Machine-learning estimates, not calculations

When Fd-3m LiZn(111)/Imm2 Cu2GeTe3(101) is calculated with estimated r2SCAN+rVV10, the work of separation is 1.57 J m-2. When P312 SrGeTeO6(11-20) on C2/c SrAl4O7(100) is calculated with estimated r2SCAN+rVV10, the work of separation is 1.59 J m-2.